# Output of a DFT surrogate for real and hypothetical materials

When Hf4CuSi4 on ZnO(000-1) is calculated with ML-r2SCAN meta-GGA, the interface energy is -2.9 J/m².
We ran ML-r2SCAN meta-GGA on a-Zr0.71Hf0.16Ta0.13O2.065 (remark: a learned potential made the glass) and found that its static dielectric constant is 23.
We ran ML-r2SCAN meta-GGA on LiSrAsS3 in P21/c (temperature: 300) and found that its mean lattice thermal conductivity with one isotope of each element at 300 K by the Boltzmann equation in r2SCAN is 1.2 W/(m K).
We ran ML-HSE06 hybrid DFT on the (1 0 1) surface of Zr3Te2SO3 in P2_12_12, #18 (from the bulk band edges) and found that its ionization potential is 5.3 eV.
When the (21-30) surface of ErMg2Ga9 in P63/mcm is calculated with ML-r2SCAN meta-GGA, the surface energy is 0.7 J/m2.
We ran ML-r2SCAN meta-GGA on Sc3AlC (scandium aluminum carbide) in Pm-3m, #221 and found that its bulk modulus is 105 GPa.
We ran ML-r2SCAN meta-GGA on a dilute Cu impurity in aluminum (Al) in P6_3/mmc, #194 and found that its heat of solution from its element is 0.0 eV.
When Zn migration by the vacancy mechanism in BiZn2S2(AsS4) in Pnma (charge: 2, path: the easiest) is calculated with ML-r²SCAN on a learned potential's paths, the migration barrier is 1.1 eV.
When a dilute Fe impurity in manganese (Mn) in Im-3m, #229 is calculated with ML-r2SCAN meta-GGA, the heat of solution from its element is 0.0 eV.
We ran ML-r2SCAN meta-GGA on YMg6Ag6 intermetallic in Immm, #71 and found that its formation energy is -0.2 eV/atom.
When crystalline Al3V on amorphous HfO2 is calculated with ML-r2SCAN meta-GGA (remark: a learned potential made the glass; this method failed a lab check), the effective work function is 3.6 eV.
We ran ML-r2SCAN meta-GGA on a neutral O monovacancy (V_O) in C2SiO6 in Pbcn, #60 (μ_O at the O-rich limit) and found that its formation energy is 3.9 eV.
When Rb2LuAcSe4 (rubidium lutetium actinium selenide) in P2/m, #10 is calculated with ML-r²SCAN+rVV10, the hole mass is 0.9 m_e.
When Sn(100) on a LiGaO2(010) (β-NaFeO2 type) substrate is calculated with ML-r²SCAN+rVV10 with HSE06 band edges, the electron barrier is 1.4 eV.
When substitutional Nb on the Hf site (Nb_Hf) in hafnon (hafnium silicate) (in the growth environment that most promotes this defect) is calculated with ML-r²SCAN with HSE06 band edges (remark: further charges may be stable), the formation energy with Fermi level in mid gap is 1.0 eV.
When 1L GaSe supported on Ni(100) is calculated with ML-r²SCAN+rVV10, the unrelaxed work of separation is 1.1 J/m².
We ran ML-r²SCAN+rVV10 on the (3 3 -1) surface of Zn2BeSe3 (zinc beryllium selenide) in Cc, #9 and found that its surface energy is 0.6 J/m2.
We ran ML-r²SCAN+rVV10 on Os(0001) on a NiGe(210) (MnP type) substrate (remark: this method failed a lab check) and found that its work of separation is 3.3 J/m².
We ran ML-r²SCAN+rVV10 on Ag2Mg(CO3)2 in R-3, #148 and found that its hole mass is 5 m_e.
We ran ML-r²SCAN+rVV10 on RhSi(100) grown on Pd2Si(11-21), coincidence cell 2 (remark: this method failed a lab check) and found that its work of separation is 2.7 J/m².
We ran ML-HSE06 hybrid DFT on scandium niobate (ScNbO4) in C2/m, #12 and found that its electronic permittivity is 4.0.
We ran ML-r²SCAN with HSE06 band edges on a vanadium monovacancy (v_V) in silver orthovanadate (Ag3VO4) in P3m1, #156 (in the growth environment that most promotes this defect) (remark: further charges may be stable) and found that its formation energy with Fermi level in mid gap is 3.7 eV.
We ran ML-r2SCAN meta-GGA on a neutral Zn vacancy in Rb2ZnSiO4 in Pc (Zn-rich) and found that its formation energy is 6.5 eV.
We ran ML-r²SCAN with hybrid band edges on Al0.5Dy0.5O1.09N0.27 on a GaN substrate (remark: a learned potential made the glass; this method failed a lab check; 4f levels left out) and found that its electron barrier is 1.6 eV.